Estimates, from a fitted model

# ML-estimated CTE [10⁻⁶ K⁻¹]; ML-estimated enthalpy of formation [eV atom⁻¹]; ML-estimated atomic volume [Å³/atom]; ML-estimated hardness H [GPa]
Ba0.54Sr0.46MnO3 = 10.8 -2.56 12.44 7.4
Gd0.64O0.36 = 12.8 -2.29 20.1 4.48
SrNaGaF6 = 17.6 -3.42 14.18 2.22
As6P2S8.1 = 29.6 -0.19 25.4 0.68
YPt2N2 = 9.3 -0.58 13.13 9.1
Sr4Nd2Cu2O9 = 12.5 -2.75 14.45 6.2
MoCl6 = 34.1 -0.88 25.9 1.03
KLuTe2O8 (C2/c) = 11.0 -1.92 13.56 5.3
cesium hexachloroantimonate (Fm-3m) = 39.2 -1.30 30.9 0.74
germanium monoxide = 15.5 -1.41 15.04 3.52
Pr0.8Mn0.2 = 12.8 -0.03 30.4 0.94
Ti3Si0.17Ge0.83C2 = 8.7 -0.91 12.21 2.83
V0.8Si0.2O2 = 9.6 -2.63 11.38 9.7
Al0.77Mn0.23N = 4.5 -1.36 10.51 16.7
SrMnS3 = 15.4 -1.39 21.5 2.89
Na0.94Ti0.2Ni0.8O2 = 13.9 -1.76 10.32 7.0
tungsten triselenide = 12.5 -0.35 23.1 2.23
TbMoB4 = 7.2 -0.68 10.63 22.8
Ni3Bi = 14.7 -0.02 13.88 3.35
Eu2Mn7As6 = 17.3 -0.66 19.86 3.57
LaCr0.88Ca0.12O3 = 9.0 -3.23 11.87 11.9
NbPInGe = 9.9 -0.48 18.77 4.25
ScPb3 = 20.5 -0.33 26.6 0.60
YbPd4P5O18 = 8.4 -2.10 13.12 7.4